{"compound": "ZnTiSb2O6", "space_group": "No. 6", "system": "(102) face", "method": "ML-r²SCAN+rVV10", "VBM depth below vacuum [eV]": 6.19}
{"compound": "Sr3TaP3O", "space_group": "No. 62", "system": "(001) face", "method": "ML-r²SCAN+rVV10", "VBM depth below vacuum [eV]": 3.91}
{"compound": "Bi2CaO6", "space_group": "No. 136", "system": "(213) face", "method": "ML-r²SCAN", "VBM depth below vacuum [eV]": 6.57}
{"compound": "PoThO4", "space_group": "No. 109", "system": "(211) face", "method": "ML-r²SCAN", "VBM depth below vacuum [eV]": 5.61}
{"compound": "RbKTe2", "space_group": "No. 26", "system": "(120) face", "method": "ML-r²SCAN+rVV10", "VBM depth below vacuum [eV]": 3.50}
{"compound": "BaAu3GaS4", "space_group": "No. 14", "system": "(010) face", "method": "ML-r²SCAN", "VBM depth below vacuum [eV]": 5.54}
{"compound": "VON", "space_group": "No. 24", "system": "(010) face", "method": "ML-r²SCAN", "VBM depth below vacuum [eV]": 6.77}
{"compound": "SiSe", "space_group": "P21/c", "system": "(102) surface", "method": "ML-r²SCAN", "VBM depth below vacuum [eV]": 5.09}
{"compound": "NaTm2TaO6", "space_group": "No. 14", "system": "(11-1) face", "method": "ML-r²SCAN", "remark": "4f levels left out", "VBM depth below vacuum [eV]": 5.76}
{"compound": "TlSr3RhO6", "space_group": "No. 167", "system": "(12-32) face", "method": "ML-r²SCAN", "VBM depth below vacuum [eV]": 3.43}
{"compound": "LiAl5Te8", "space_group": "C2", "system": "(100) surface", "method": "ML-r²SCAN+rVV10", "VBM depth below vacuum [eV]": 5.43}
{"compound": "Sb4GeSe8", "space_group": "F-43m", "system": "(100) surface", "method": "ML-r²SCAN+rVV10", "VBM depth below vacuum [eV]": 5.10}